Machine-learning estimates for possibly hypothetical materials:

ML-r2SCAN+rVV10 run on Ga(010) coating on SiC(10−10) (4H structure) (remark: this method failed a lab check) finished: interface separation energy = 2.69 J/m²
ML-r2SCAN+rVV10 run on Hf(0001) coating on MoO3(100) (molybdite structure) (remark: this method failed a lab check) finished: interface separation energy = 4.68 J/m²
ML-r2SCAN+rVV10 run on Ag(111) coating on S-terminated Ti2SC(0001) (211 MAX structure) (remark: this method failed a lab check) finished: interface separation energy = 1.49 J/m²
ML-r2SCAN+rVV10 run on Ca(111) coating on Nb2O5(111) (B-type pentoxide structure) (remark: this method failed a lab check) finished: interface separation energy = 2.57 J/m²
ML-r2SCAN+rVV10 run on Bi(0001) coating on Mo-terminated MoB2(0001) (rhombohedral MoB2 structure) (remark: this method failed a lab check) finished: interface separation energy = 1.81 J/m²
ML-r2SCAN+rVV10 run on Bi(0001) on YF3(001) (β-YF3 structure) (remark: this method failed a lab check) finished: interface separation energy = 0.30 J/m²
ML-r2SCAN+rVV10 run on Au(001) coating on NbN(110) (rock salt structure) (remark: this method failed a lab check) finished: interface separation energy = 2.55 J/m²
ML-r2SCAN+rVV10 run on Cr(110) coating on MoSi2(001) (molybdenum disilicide structure) (remark: this method failed a lab check) finished: interface separation energy = 4.22 J/m²